ML estimates for possibly hypothetical materials

Calculations on Al7Mn5Sc in Imm2 with ML-DFT (r2SCAN) yield a plasma frequency ωp of 1.87 eV.
Calculations on AlIn3Ba in I4mm with ML-DFT (r2SCAN) yield a plasma frequency ωp of 3.87 eV.
With ML-hybrid DFT (HSE06), we obtain for KLi2O4 in P1 an estimated energy band gap of 1.92 eV.
With ML-DFT (r2SCAN), we obtain for Sc7Ti3Cu7Mo19Rh2 in Cm an estimated energy band gap of 0.00 eV.
With ML-HSE06 with spin–orbit coupling, we obtain for the In0.75Ga0.25As0.8125Sb0.1875/In0.75Ga0.25Sb heterojunction grown on AlP0.125Sb0.875(001) (remark: this method failed a lab check) a valence band offset (In0.75Ga0.25As0.8125Sb0.1875 relative to In0.75Ga0.25Sb) of -0.68 eV.
With ML-DFT (r2SCAN), we obtain for Co2Ba3O7 in Ccce a B0 of 100 GPa.
With ML-hybrid DFT (HSE06), we obtain for a (1 1 1) slab of GaBiO3 in Pc (from the bulk band edges) an ionization potential (IP) of 6.94 eV.
With ML-DFT (r2SCAN), we obtain for CaB4O7 in Pmn21 a shear elastic modulus of 121 GPa.
With ML-DFT (r2SCAN), we obtain for Ge2Ru3Zn in P4/mmm a shear elastic modulus of 90 GPa.
Calculations on RbBiS2O8 in R-3 with ML-DFT (r2SCAN) yield a valence-band hole effective mass of 7.4 m₀.
Calculations on cubic ZnSe (110)/orthorhombic YScO3 (110) with ML-r2SCAN+rVV10 with HSE06 band edges yield a valence band offset (ZnSe relative to YScO3) of 1.80 eV.
Calculations on TiMnNd2O6 in P21/c with ML-DFT (r2SCAN) (remark: 4f levels left out) yield an estimated energy band gap of 1.56 eV.